Provenance: each value below was estimated by a machine-learned model emulating the named method, and none was calculated or measured. Some random noise has been added.

Applied to Ta-ended tungsten carbide-structured TaN(10-11) coated with Ga(010), with B impurities at 6.7e14 cm⁻² at the boundary (remark: not checked against measurements), surrogate r²SCAN gives the relaxed work of separation (cost per unit area of detaching the film, with the impurity on the more favourable face) as about 2.7 J/m^2.
For the film-substrate work of separation (including relaxation, with the impurity remaining on the surface where it is more stable) for a layer of Sc(0001) on a substrate of VB(111) with S impurities at 6.9e14 cm⁻² sandwiched between them (remark: this method has passed no lab check, and failed one on pairs that react), the surrogate r2SCAN+rVV10 value is 3.67 J/m^2.
This section concerns Pd(001) on RuO₂(101) with 12.3 C atoms per square nanometre between them (remark: not checked against measurements), whose work of adhesion (energy per area to part the interface into relaxed surfaces, leaving the impurity where the energy is lower) in surrogate r²SCAN is 1.73 J/m^2.
Surrogate r²SCAN work of separation (relaxed separated slabs minus the joined interface, per unit area, with the impurity on its preferred side) for Co(0001) on rutile-structured TiO₂(100) with Cl at 1/2 monolayer coverage between them (remark: not checked against measurements): 0.01 J/m^2.
The surrogate r²SCAN result for the relaxed separation work (lower of the values for leaving the impurity on the film or on the substrate) of the Pb(111)-on-MgO(110) interface carrying 6.7e14 atoms/cm² of C (remark: not checked against measurements) is 0.2 J/m^2.
In the surrogate r2SCAN+rVV10 description of an interface holding 13.4 Mn atoms per square nanometre between Au(111) and RuO₂(100) (remark: this method has passed no lab check, and failed one on pairs that react), the relaxed interfacial work of separation is about 2.89 J/m^2.
The relaxed film-substrate work of separation that surrogate r²SCAN assigns to Nb(110)/Ta-ended tungsten carbide-structured TaN(0001) with 1.3e15 atoms/cm² of B between film and substrate (remark: not checked against measurements) is 5.53 J/m^2.
Method: surrogate r2SCAN+rVV10; property: work of separation (relaxed separated slabs minus the joined interface, per unit area, with the impurity on its preferred side); structure: Pb(111) in contact with NaCl(110) across an interface containing S at a coverage of 1.10 ML (remark: this method failed a lab check: a work of adhesion's change between two substrates); value: 0.30 J/m^2.
For a film of Sn(100) on ZnWO₄(010) with S at 3.3 atoms per nm² at the interface (remark: not checked against measurements), the surrogate r²SCAN work of separation (relaxed separated slabs minus the joined interface, per unit area, with the impurity on its preferred side) is 0.22 J/m^2.
